A fitted model's guesses

[ML-r²SCAN+rVV10] HoGa5Ge2Br22 (Fddd): Debye characteristic temperature from the first moment of the phonon spectrum = 225 K
[ML-r2SCAN meta-GGA] Y3GeN (P4/mbm): Debye characteristic temperature from the first moment of the phonon spectrum = 362 K
[ML-r²SCAN+U] Rb2Co3V2O8(OH)2 (C2/m): Debye characteristic temperature from the first moment of the phonon spectrum = 949 K
[ML-r²SCAN+rVV10] K2Rb2ZnBi2 (R-3m): Debye characteristic temperature from the first moment of the phonon spectrum = 150 K
[ML-r²SCAN+U] Bi2NiSiO6 (R3): Debye characteristic temperature from the first moment of the phonon spectrum = 664 K
[ML-r2SCAN meta-GGA] PdSeO4 (P42/m): Debye characteristic temperature from the first moment of the phonon spectrum = 768 K
[ML-r2SCAN meta-GGA] SrMnAsClF8 (P212121): Debye characteristic temperature from the first moment of the phonon spectrum = 516 K
[ML-r2SCAN meta-GGA] Sc2TiO5 (C2/c): Debye characteristic temperature from the first moment of the phonon spectrum = 725 K